According to ML-r²SCAN+U, ZnBiLaO4 (Imma) (at 300 K) has an isochoric heat capacity of 2.33 MJ/(m³ K).